ML-r2SCAN predicts that the CdZnTe$_{2}$(001)–VPt$_{3}$ interface has an interface energy of 0.85 J m⁻².
ML-r2SCAN gives the BeTe(001)–LaB$_{6}$ interface an interface energy of 0.88 J m⁻².
ML-r2SCAN gives the H-terminated diamond(110)–Hf$_{2}$Au interface an interface energy of 0.73 J m⁻².
ML-r2SCAN gives the Cd$_{2}$SeTe(001)–ReSi interface an interface energy of 1.62 J m⁻².
ML-r2SCAN predicts that Be4B on Ga2AsP(110) has an interface energy of 1.43 J m⁻².
ML-r2SCAN predicts that the AlP(110)–YAu interface has an interface energy of -0.02 J m⁻².
ML-r2SCAN predicts that Nb3Ga on Si(111) has an interface energy of 0.05 J m⁻².
ML-r2SCAN predicts that PdZn on ZnS(001) has an interface energy of 1.25 J m⁻².